Estimated by a model fitted to DFT

When the Ti5Si4(001) [P4_12_12]/Nb2Se(001) [C2/m] interface is calculated with ML-estimated r2SCAN+rVV10, the work of separation is 2.39 J/m². When the SrO2(001) [I4/mmm]/K2PtCl6(100) [Fm-3m] interface is calculated with ML-estimated r2SCAN+rVV10, the work of separation is 0.23 J/m². When Cmcm AgCuS(001) on R-3m Ba2NF(01-12) is calculated with ML-estimated r2SCAN+rVV10, the work of separation is 0.96 J/m². We ran ML-estimated r2SCAN+rVV10 on the Bi2Ru2O7(110) [Fd-3m]/HfSe2(0001) [P-3m1] interface (remark: this method failed a lab check: work of separation) and found that its work of separation is 0.57 J/m². We ran ML-estimated r2SCAN+rVV10 on the ScS(100) [Fm-3m]/Co2MnGa(100) [Fm-3m] interface and found that its work of separation is 2.25 J/m². When Zr(0001) on V-ended VB2(0001) (aluminium diboride structure) is calculated with ML-estimated r2SCAN+rVV10 (remark: this method has passed no lab check, and failed one on pairs that react), the work of separation is 4.37 J/m². When the BaPd(111) [Cmcm]/Bi2Te3(0001) [R-3m] interface is calculated with ML-estimated r2SCAN+rVV10 (remark: this method failed a lab check: work of separation), the work of separation is 1.09 J/m². We ran ML-estimated r2SCAN+rVV10 on the TaRu(101) [P4/mmm]/YCu5(0001) [P6/mmm] interface and found that its work of separation is 3.82 J/m². We ran ML-estimated r2SCAN+rVV10 on P4/mmm CuAu(110) on Cmcm AgCuS(100) (remark: this method failed a lab check: work of separation) and found that its work of separation is 1.43 J/m². We ran ML-estimated r2SCAN+rVV10 on the Co2B(101) [I4/mcm]/PaAs(100) [Fm-3m] interface and found that its work of separation is 3.67 J/m². When Pt3Sn(111) bonded to rutile-structured GeO2(100) is calculated with ML-estimated r2SCAN+rVV10 (remark: this method failed a lab check: a work of adhesion's change between two substrates), the work of separation is 0.54 J/m². We ran ML-estimated r2SCAN+rVV10 on the SrPd5(0001) [P6/mmm]/Pt3Ge(101) [I4/mcm] interface and found that its work of separation is 3.52 J/m².